Values estimated by a neural network:

Compound, Symmetry, System, Functional, Defect formation energy [eV]
LaIr2ZnAl, I-4m2, "neutral Al vacancy, Al-rich", ML-r2SCAN, 2.87
MgZrN2 (magnesium zirconium nitride), P6_3/mmc, "neutral N vacancy (V_N), nitrogen chemical potential at its upper limit", ML-r2SCAN, 3.59